To the reader: each result here is what a machine-learned model estimates the named functional would give, not a calculation or measurement. Some random noise has been added.

Checked the surrogate HSE06 binding energy (drop in energy from two distant neutral defects to one neutral pair) for a pair of adjacent defects in 3C-SiC comprising the F-on-C substitution and the Ge_Si substitutional defect and got about 1.0 eV.
Checked the surrogate r2SCAN+rVV10 work of separation (relaxed separated slabs minus the joined interface, per unit area, with the impurity on its preferred side) for Al(111) on Ti-ended TiB2(0001) (aluminium diboride structure) with 5.4 atoms of B per square nanometre trapped beneath the film (remark: this method has passed no lab check, and failed one on pairs that react) and got about 3.5 J/m2.
Surrogate HSE06 pairwise binding energy for the nearest-neighbour configuration of one Ni atom in an interstitial position and the Cl_O substitutional defect in In2O3 (remark: all defects neutral): about -0.2 eV.
The surrogate r2SCAN functional places the relaxed adhesion energy (work per area to split the interface, minimized over which surface keeps the impurity) for the Au(111)/Re-ended rhenium diboride-type ReB2(0001) junction incorporating 5.9 C atoms per square nanometre (remark: not checked against measurements) at 2.3 J/m2.
Our surrogate r2SCAN estimate of the work of adhesion (energy per area to part the interface into relaxed surfaces, leaving the impurity where the energy is lower) for a film of Pt(111) on B-ended rhenium diboride-type ReB2(0001) with Mg at 3/4 monolayer coverage at the interface (remark: not checked against measurements) is 2.55 J/m2.
Surrogate r2SCAN predicts the segregation energy (negative when the best interface site is more stable than a site inside the semiconductor) for one Si atom in place of a host Ge atom at the boundary between Ge(110) and a film of Tl (hcp) (remark: an idealized interface) to be 0.4 eV.
Surrogate HSE06 | a monovacancy with one B and three Bi substituted in its first shell in germanium (remark: all defects neutral) | total vacancy-dopant binding energy | 5.3 eV
